# Learned estimates of DFT results for known or invented materials (not calculations)

When AlInP₂ (001) [zincblende (100)] on a La₂GeI₂ (0001) substrate is calculated with ML-r²SCAN+rVV10 with HSE06 band edges, the valence band offset E_v(AlInP₂) − E_v(La₂GeI₂) is 0.08 eV.
When La₃Te₂SeN (Pnma) is calculated with ML-r²SCAN, the effective hole mass is 0.77 m0.
We ran ML-r²SCAN with HSE06 band edges on Zr₂Rh/Si (001), with As segregated at the interface (remark: this method failed a lab check) and found that its Schottky barrier height for electrons is 0.30 eV.
We ran ML-r²SCAN on NaSc₃MnBr₁₂ (Cmc2₁) and found that its high-frequency dielectric constant ε_∞ (r2SCAN) is 3.60.
We ran an ML model of a learned potential on a-Si₀.₇₂Y₀.₂₁Ti₀.₀₇O₀.₉₈₇N₀.₆₀₅ and found that its density ρ is 3.32 g/cm^3.
We ran ML-r²SCAN+rVV10 on RaHfS3 (P-1) and found that its CBM effective mass is 0.46 m0.
We ran ML-r²SCAN on CaSb3 (C2/m) and found that its K_0 is 35.5 GPa.
We ran ML-r²SCAN+rVV10 on S₄O₄ (Immm) and found that its estimated VBM–CBM gap is 1.30 eV.